Compound	Space group	Case	Theory	Remark	Result
Mn₁₄Pr₇Rh₃Sn	No. 194	-	ML-r2SCAN	4f levels left out	estimated band gap 0.0 eV
Cu₁₂Se₁₈Si₄Zr₃	No. 122	temperature: 300	ML-r2SCAN	-	mean lattice thermal conductivity with one isotope of each element at 300 K by the Boltzmann equation in r2SCAN 1.4 W/(m K)
K2NaZnGa5O10	C2/c	-	ML-r2SCAN	-	formation energy -2.0 eV/atom
B₁₈Cd₂Co₉Pt₃Ru₃Sn₁₈	No. 99	-	ML-r2SCAN	-	estimated band gap 0.0 eV
film of marcasite-type CuSe₂(010) on cubic RuSi(110)	-	-	ML-r2SCAN+rVV10	this method failed a lab check	work of separation 1.8 J/m²
Ru2IrB2	P4/mbm	-	ML-r2SCAN	-	bulk modulus 334 GPa
Bi₂MgNa₄	No. 141	-	ML-G0W0 with spin-orbit coupling	-	estimated band gap 0.5 eV
Er₆Fe₃S₁₈Ta₂Ti	No. 10	-	ML-r2SCAN+rVV10	-	formation energy -1.7 eV/atom
As₄La₂Sr₃	No. 15	arsenic on the lanthanum site (AsLa), in the growth that favours it most	ML-r2SCAN+rVV10 with HSE06 band edges	further charges may be stable	formation energy with Fermi level in mid gap 2.0 eV
Ca₇O₂Y₃	No. 139	-	ML-r2SCAN+rVV10	-	estimated band gap 0.0 eV
single-layer HfS₂ in contact with PdTe₂	-	-	ML-r2SCAN+rVV10	-	unrelaxed work of separation 0.2 J/m²
Br₆ThTi	No. 162	-	ML-r2SCAN+U+rVV10	-	mean electron effective mass 7 m_e
TiPt3 on CdSe(000-1)	-	-	ML-r2SCAN with HSE06 band edges	this method failed a lab check	electron barrier 0.3 eV
Ac2Zn2Te3S	C2	-	ML-HSE06+D3	-	estimated band gap 1.3 eV
In0.125Al0.125Ga0.75N/Al0.375Ga0.625N on AlN(10−10)	-	-	ML-HSE06 + SOC	this method failed a lab check	electron barrier from the first layer into the second 0.7 eV
Na3UNp2N6	C2/m	neutral Na vacancy, Na-rich	ML-r2SCAN	-	formation energy 1.8 eV
Br₅CK₂OOs	No. 62	neutral missing carbon atom (VC), C-rich	ML-r2SCAN	-	formation energy 2.4 eV
Li2Zn4W4SiO16F6	C2/m	Si migration by the interstitial mechanism, charge: 1, path: the easiest	ML-HSE06 on a learned potential's paths	-	migration barrier 1.8 eV
CuO₅YZr₂	No. 15	-	ML-r2SCAN	-	hole mass 2.6 m_e
Ge₉P₃Si₁₃	No. 51	(001)-oriented surface	ML-r2SCAN	-	surface energy 0.6 J/m2
Hf3Nb2BRu8W	P4/mmm	-	ML-r2SCAN	-	formation energy -0.6 eV/atom
Ge covered by TiₓZr₁₋ₓO₂ (x = 0.7)	-	-	ML-r2SCAN with hybrid band edges	a learned potential made the glass; this method failed a lab check	electron barrier 1.3 eV
MnRh₃V₂	No. 65	-	ML-r2SCAN	-	estimated band gap 0.0 eV
non-crystalline Ta₇₂Y₁₉Zr₉	-	-	ML-r2SCAN	a learned potential made the glass	formation energy 0.3 eV/atom
BP	F-43m	Se on P's site	an ML model of the study of a defect (r2SCAN, against HSE06's band edges)	further charges may be stable	defect's formation energy in mid-gap, under the growth that favours it 1.4 eV
PdZn₄	No. 68	-	ML-r2SCAN+rVV10	-	bulk modulus 121 GPa
Ca₆PdSc₂	No. 71	neutral missing calcium atom (VCa), Ca-rich	ML-r2SCAN	-	formation energy 1.1 eV
SiO₂-Al₂O₃-Y₂O₃ glass (molar ratio 66.7:25.3:8)	-	-	an ML model of a learned potential	-	density 2.8 g/cm³
AlMgZn	No. 62	-	ML-PBEsol	-	phonon-limited resistivity at 300 K 10 μΩ cm
AuGa₂ deposited on Si(001), with interfacial Au	-	-	ML-r2SCAN with HSE06 band edges	this method failed a lab check	electron barrier 0.6 eV
INa₂NbO₇	No. 74	-	ML-HSE06	-	estimated band gap 3.5 eV
BeCdSe₂	No. 26	-	ML-r2SCAN	-	mean electron effective mass 0.19 m_e